Surrogate-model predictions

| formula | method | remark | work of separation [J/m²] |
|---|---|---|---|
| hexagonal WC(10-10) on top of cubic LaN(100) | ML-predicted r²SCAN+rVV10 | this method failed a lab check: work of separation | 1.77 |